Estimates, from a fitted model

For each compound: ML-estimated linear thermal expansion coefficient [10⁻⁶ K⁻¹]; ML-estimated Debye temperature [K]
Rb3N: 39.9, 100
RbAlGe2O6: 8.1, 450
ordered BaHf0.25Zr0.75O3: 7.3, 520
KLaZr2O6: 8.2, 520
Y3Si: 10.4, 300
Ru0.23Rh0.77: 8.1, 480
Ba3CaSi2Te8: 18.3, 160
BaY2Se4: 12.5, 240